Sr2Li2Sc4TeS8 (space group P21) was studied in ML-r2SCAN+rVV10 (remark: without LO-TO splitting), where its highest optical phonon frequency at Γ equals 400 cm^-1.

Within ML-r2SCAN+rVV10 with HSE06 band edges, the trigonal SiO₂(01-11)/wurtz-kesterite Ag₂ZnSiS₄(010) heterojunction is found to have a valence band lineup (SiO₂ measured from Ag₂ZnSiS₄) of -2.80 eV.